Learned estimates of DFT results for possibly hypothetical materials (not first-principles results).

[ML-HSE06 with spin-orbit coupling where it matters, over all directions] InAl4As5 (space group P2_1): me* = 0.34 m0
[ML-HSE06 hybrid DFT] MgThO3 (space group Pnma), (121) slab, from the bulk band edges: ionization potential = 7.31 eV
[ML-r²SCAN with hybrid band edges] amorphous Al0.7Tm0.3O1.5–Ga2AsP interface (remark: a learned potential made the glass; this method failed a lab check; 4f levels left out): electron barrier height = 1.84 eV
[ML-r²SCAN+rVV10] Rb4LaHf2SeI13 (space group P2_1/m), (011) slab, from the bulk band edges: ionization potential = 5.86 eV
[an ML model of the study of a defect (r²SCAN, against HSE06's band edges)] PbZrO3 (space group Pbam), Hg_i center (remark: further charges may be stable): defect formation energy at mid-gap under the most favorable growth conditions = 3.09 eV
[ML-RPBE] Hf3Si (space group P4_2/n), (001) slab: ΔE_H (RPBE) = -1.02 eV
[ML-r²SCAN+rVV10] La4SiSe2S (space group P2/m): formation energy per atom = -2.01 eV/atom
[ML-r²SCAN with HSE06's shift] amorphous Hf31Te41Se28 (remark: a learned potential made the glass; this method failed a lab check): predicted E_Tauc = 1.53 eV
[ML-r2SCAN meta-GGA] Y36NbW5O72 (space group P-1): formation energy per atom = -3.61 eV/atom
[ML-PBEsol+U] ZrTaO4 (space group Cmmm): static εr = 33.2
[ML-r²SCAN with HSE06 band edges] Sr2BiP2F (space group Pnma), P_Bi center (remark: further charges may be stable): ε(+/0) − Ev = 0.19 eV
[ML-r²SCAN+rVV10 with HSE06 band edges] P42/mnm RuO2(101) on Pnma AlO2H(100) (remark: this method failed a lab check): barrier height ΦBn = 4.63 eV